Within ML-r²SCAN+rVV10 with HSE06 band edges, orthorhombic zinc germanium nitride (100)/trigonal platinum disulfide (0001) is found to have a ΔE_v (ZnGeN2 relative to PtS2) of -0.73 eV.

Within ML-r²SCAN+rVV10 with HSE06 band edges, Fd-3m Gd2Ti2O7(100) on R-3m Ba3As2O8(01-12) (remark: 4f levels left out) is found to have a ΔE_v (Gd2Ti2O7 relative to Ba3As2O8) of 0.37 eV.